Formula	Symmetry	Functional	Electron effective mass [electron masses]
C12H10CuIN4	P-1	ML-r²SCAN	5.6
Cd1 F2 O2 Te1	Cmcm, no. 63	ML-r²SCAN	1.05
antiperovskite Na3OCl	-	ML-r²SCAN	0.38
Ga1 La1 O5 Ti1	C2/c, no. 15	ML-r²SCAN	1.65
Ca1 Cd2 F8 Sr1	I-4m2, no. 119	ML-r²SCAN	0.54
Ba4CeThMg2S10	Cmc21	ML-r2SCAN+rVV10	34
Al2 Cl1 N1 Se1	C2/m, no. 12	ML-r²SCAN	0.43
double perovskite NaLaMgWO6	P2_1, no. 4	ML-r²SCAN	3.8
Tl2ScSbSe4	R-3m	ML-r2SCAN+rVV10	0.246
CdPoSe2S	Pmn21	ML-r²SCAN	0.30
As2 Ge1 Li2 Se9 Si1 Y1	P-1, no. 2	ML-r²SCAN	0.81
Cs4Rb4Hf10H6C2O25	P-1	ML-r2SCAN+rVV10	1.76
HgSb2H4F16	P-1	ML-r2SCAN+rVV10	0.91
C11H6ClCoO4Mo	P-1, no. 2	ML-r2SCAN+rVV10	10.7
K1 Li2 O2 Rb1	P4/nmm, no. 129	ML-r²SCAN	0.46
CaHfTeO6	P312	ML-r²SCAN	0.65